Machine-learning estimates, not calculations

ferroelectric orthorhombic hafnium dioxide, tin–tantalum complex (Sn<sub>Hf</sub>–Ta<sub>Hf</sub>) / estimated hybrid DFT (HSE06) (remark: shallow levels aren't counted) / transition level ε(5−/6−) measured from the VBM 5.8 eV